Surrogate-model predictions

## Pm-3m TiRu(111) on P63/mmc VP(10-10)
ML-predicted r2SCAN+rVV10 results
work per unit area to separate the interface into two free surfaces: 3.88 J m-2

## rhombohedral Bi(0001) grown on olivine-type BeAl2O4(100)
ML-predicted r2SCAN+rVV10 results
remark: this method failed a lab check: work of separation
work per unit area to separate the interface into two free surfaces: 0.64 J m-2